Surrogate-model predictions

We ran ML-HSE06 on Zn occupying one Ge site and the Li interstitial on neighbouring sites in germanium and found that its binding energy, neutral complex from neutral partners is 1.46 eV.

When Si on the O site paired with interstitial Li in cubic In2O3 is calculated with ML-HSE06, the binding energy (positive if they attract) (Si_O(0) + Li_i(+1) → Si_O–Li_i(+1)) is 0.38 eV.

When Cu on Hf's site next to N on O's site in Hf0.5Zr0.5O2 in hafnia's polar orthorhombic form, with Hf and Zr in alternate (001) planes is calculated with ML-predicted HSE06, the binding energy with pair and constituents neutral is 3.43 eV.

When Sr substituting for Hf beside Li substituting for Hf in polar orthorhombic HfO2 is calculated with surrogate HSE06, the binding energy associated with Li_Hf(0) + Sr_Hf(0) → Li_Hf–Sr_Hf(0) is 1.7 eV.

We ran estimated HSE06 on Sn on Al's site next to a vacancy of N in wurtzite AlN and found that its E_B (neutral) is 3.15 eV.

We ran ML-DFT-HSE06 on Al on Ga's site next to interstitial vanadium (V, which isn't a vacancy) in wurtzite GaN (space group P63mc) and found that its association energy (neutral pair from neutral constituents, energy released on pairing) is 0.07 eV.

When the first-neighbour pair formed by one O atom in an interstitial position and Mn at a site normally held by Si in β-Si3N4 is calculated with ML-predicted HSE06, the neutral complex dissociation energy is 0.93 eV.

When a F atom occupying a Si site next to interstitial Mn in silicon is calculated with estimated HSE06, the binding energy when E_F lies at mid-gap is 1.88 eV.

When a N_O substitution paired with Zr replacing a Zn atom in InGaZnO4 (space group P2/m) (an ordered alloy) is calculated with ML-HSE06, the energy released by the reaction N_O(0) + Zr_Zn(+2) → N_O–Zr_Zn(+2) is -0.17 eV.

We ran ML-HSE06 on Ni at a Be site paired with Ni on the Be site in wurtzite BeO and found that its reaction energy gain for Ni_Be(-1) + Ni_Be(-1) → Ni_Be–Ni_Be(-2) is 0.23 eV.

When a C atom occupying an O site paired with Li replacing a Sn atom in rutile SnO2 (space group P42/mnm) is calculated with ML-HSE06, the pair binding energy (C_O(+6) + Li_Sn(-1) → C_O–Li_Sn(+5)) is 6.27 eV.

When a complex of a Sn atom occupying a C site and a C_i interstitial in 4H-SiC (space group P63mc) is calculated with estimated HSE06, the binding energy for all-neutral constituents is 0.85 eV.

We ran surrogate HSE06 on Ca on In's site next to Cl on P's site in zinc-blende InP and found that its binding energy (positive if they attract) (Ca_In(-1) + Cl_P(+2) → Ca_In–Cl_P(+1)) is 1.13 eV.

When the 1NN complex of P at a site normally held by Ga with the Sb_Ga substitutional defect in β-Ga2O3 (space group C2/m) is calculated with ML-HSE06, the energy gain upon P_Ga(+2) + Sb_Ga(+2) → P_Ga–Sb_Ga(+4) is -1.17 eV.

We ran ML-predicted HSE06 on the I-on-O substitution adjacent to an interstitial Cu atom in alpha-quartz SiO2 (space group P3221) and found that its neutral binding energy is 3.29 eV.

When the N_O-Cl_i pair in sapphire (Al2O3) is calculated with estimated HSE06, the binding energy of the neutral pair is 2.19 eV.